Predictions of a model fitted to DFT (not first-principles results).

The (100) surface of barium ruthenium oxide BaRuO3 [P21/m] (from the bulk band edges) was studied in ML-HSE06, where its ionization energy equals 4.81 eV.

Within ML-HSE06, the (001) surface of Cs2Li2P2S6 [C2/m] (from the bulk band edges) is found to have an ionization energy of 4.71 eV.